Estimates, from a fitted model

# ML-estimated hardness [GPa]; ML-estimated Debye temperature [K]
Pb₃Sn₅ = 0.70 150
HfSbTiMnZr = 6.4 300
Ni₁.₀₄Si₁.₇₃₇Sn₀.₁₉₃ = 11.0 450
Pt₀.₈Au₀.₂ = 1.24 220
Pt₀.₂Ni₂.₈C = 6.3 380
GeHg₂ = 1.09 120
Ru₂C = 10.3 480
Nb₅SiB₂ = 19.2 560
Ru₃Si₅ = 12.4 580
Nd₂Ge₂O₇ = 7.8 430
Ti₂SSb = 4.08 370
Mn0.2111Zn4.0109O = 3.31 290
C₀.₉₉₃Zn₀.₀₀₉Os₀.₀₀₆Sb₀.₉₉₃S₀.₉₉₃ = 1.77 170
Cu₃S₂Cl₂ = 1.19 230
Hf₁₁Si₈ = 11.0 360
Zn3Ga13O8 = 4.14 340
KNb₂AsSe₁₀ = 1.65 170
PrMgSi₂ = 5.5 420
SrErAgO3 = 5.1 310
HgGeS₃Ag = 1.69 190
Mn₂Si₂Ir = 9.3 400
CuAsRh (space group P4/nmm, no. 129) = 3.20 290
NiFeVGa = 4.94 370
LuSi₂O₂ = 9.7 420